Approximate values: calculated results with some random noise added.

For the (+1/-1) defect level above the top of the valence band of a substitutional C impurity at the O site complexed with a substitutional Be impurity at the Ga site (CO–BeGa) in beta-gallia, approximate HSE06 yields 3.1 eV.
Approximate r²SCAN (+1/-1) defect level above the top of the valence band for F at an interstitial site complexed with a substitutional Ti impurity at the Si site (Fᵢ–Ti_Si) in 4H-silicon carbide: about 0.50 eV.
The table lists the approximate HSE06 (+2/+1) defect level above the top of the valence band for a substitutional N impurity at the O site complexed with a substitutional N impurity at the O site (NO–NO) in monoclinic HZO (Pc, long-range-ordered alloy) as 2.1 eV.
Going by approximate r²SCAN, the (+3/+2) defect level above the top of the valence band for a substitutional Li impurity at the Al site complexed with a substitutional C impurity at the N site (LiAl–CN) in wurtzite aluminum nitride (P6₃mc) (remark: C_N–Li_Al(+3) can rearrange into a lower defect; C_N–Li_Al(+2) has rearranged away from the named sites; C_N–Li_Al can rearrange into a lower defect) should be 1.25 eV.
